Estimated by a model fitted to DFT

estimated r2SCAN+rVV10 run on Pa-3 PdAs2(100) on Pnnm OsP2(101) (remark: this method failed a lab check: work of separation) finished: work of separation = 2.76 J/m²
estimated r2SCAN+rVV10 run on interface between Pd (001) and scheelite-type PbWO4 (001) (remark: this method failed a lab check: a work of adhesion's change between two substrates) finished: work of separation = 0.94 J/m²
estimated r2SCAN+rVV10 run on SiC (111)B [F-43m]/tetragonal CaCrO4 (110) interface finished: work of separation = 1.53 J/m²
estimated r2SCAN+rVV10 run on cubic Co (110)/orthorhombic Ag2SiO3 (001) interface (remark: this method failed a lab check: work of separation) finished: work of separation = 2.23 J/m²
estimated r2SCAN+rVV10 run on hexagonal Re (10-11)/tetragonal Th2N2Te (103) interface (remark: this method failed a lab check: work of separation) finished: work of separation = 2.35 J/m²
estimated r2SCAN+rVV10 run on Ga(010) on ZrSi(111) (FeB structure) (remark: this method has passed no lab check, and failed one on pairs that react) finished: work of separation = 2.29 J/m²
estimated r2SCAN+rVV10 run on Pm-3m MgAu(110) on F-43m CdS(110) (remark: this method failed a lab check: work of separation) finished: work of separation = 0.99 J/m²
estimated r2SCAN+rVV10 run on cubic NdMg2 (111)/hexagonal SrPd5 (0001) interface finished: work of separation = 3.8 J/m²
estimated r2SCAN+rVV10 run on Pnma PtSi(100) on R-3 Ba2BiSbO6(0001) (remark: this method failed a lab check: work of separation) finished: work of separation = 1.94 J/m²
estimated r2SCAN+rVV10 run on orthorhombic CaCl2 (010)/trigonal Mg3Nb6O11 (0001) interface finished: work of separation = 0.71 J/m²
estimated r2SCAN+rVV10 run on Fm-3m YH2(111) on Fm-3m LaTe(100) finished: work of separation = 0.94 J/m²
estimated r2SCAN+rVV10 run on Immm K2PtS2(001) on Pna21 CdP2(010) finished: work of separation = 0.78 J/m²
estimated r2SCAN+rVV10 run on hexagonal Ho (0001)/orthorhombic Hf3AlN (001) interface finished: work of separation = 2.85 J/m²
estimated r2SCAN+rVV10 run on interface between Sc (0001) and Y-terminated aluminium diboride-type YB2 (0001) (remark: this method has passed no lab check, and failed one on pairs that react) finished: work of separation = 2.28 J/m²
estimated r2SCAN+rVV10 run on Fm-3m Al(100) on P-3m1 Ta2C(01-11) finished: work of separation = 3.15 J/m²
estimated r2SCAN+rVV10 run on cubic ScAl3 (110)/orthorhombic Ta5B6 (010) interface finished: work of separation = 3.58 J/m²